| Crystal | Space group | Method | Static electronic birefringence |
|---|---|---|---|
| Cs4Cd2SiGe9Te14Se2 | P1 | ML-r2SCAN+rVV10 shifted to the HSE06 gap | 0.25 |
| Cu2(NH3)(N5)2 | P21/c | ML-r2SCAN shifted to the HSE06 gap | 0.4 |
| K2LiTa3O9 | Cmmm | ML-r2SCAN shifted to the HSE06 gap | 0.021 |
| Cs3RhF6 | P4/mnc | ML-r2SCAN shifted to the HSE06 gap | 0.005 |